Rough figures, taken from calculations and perturbed at random.

Method: approximate HSE06 + SOC; property: electron barrier from the first layer into the second; structure: the In0.375Al0.625P/GaAs interface, (110) orientation, at the in-plane lattice constant of GaAs; value: about 0.07 eV.
For Tl in place of Ge or Si at the interface of Ge on Si(111) (1.95×10¹⁴ per cm²), approximate HSE06 gives the segregation energy (from the interior of Si) as about -0.4 eV.
Our approximate HSE06 estimate of the metastable transition level below conduction band (0/-1) for F on O's site next to F on O's site in HfZrO4 (Pc, an ordered alloy) is 0.24 eV.
Density functional theory with approximate r²SCAN+rVV10 puts the work of separation for the P6_3/mmc InSe(0001)/F-43m GaAs(111)B interface at about 0.42 J/m².
Within the approximate HSE06 + SOC approximation, the shift of the electron barrier for Sb for Si in plane 4 (site 3, with 4 Si as neighbours) at a contact of amorphous Ni0.50Si0.50 on Si, sample 4 takes the value about -1.4 eV.
Going by approximate r²SCAN+rVV10 with HSE06 band edges, the electron barrier from the lower sheet into the upper for a LaOI/GaSe heterobilayer should be about 0.5 eV.
With the approximate r2SCAN functional, the vacancy formation energy for the vanadium–vacancy pair moving on the Cu sublattice in fcc copper works out to 1.6 eV.
Density functional theory with approximate HSE06 puts the partition energy (inside Al0.5Ga0.5As less inside GaAs) for Al- or Ga-site Si at the Al0.5Ga0.5As-on-GaAs(001) interface (at a coverage of 1.56 × 10¹⁴ atoms cm⁻²) at 0.1 eV.
The predicted energy relative to the main interface site (as an interstitial, in the interior of Si) for interstitial F at the Ge/Si(001) interface (at a coverage of 1.69 × 10¹⁴ atoms cm⁻²), using approximate r2SCAN, is 0.21 eV.
Next is the AlAs/GaAs(001) interface, where approximate r2SCAN puts the valence band offset (AlAs less GaAs) at -0.41 eV.
Note on a crystalline MoAlN2 electrode on HfSiO4, with 7 interfacial O atoms per nm² (remark: a learned potential made the glass): unrelaxed work of separation with approximate r2SCAN is about 3.18 J/m².
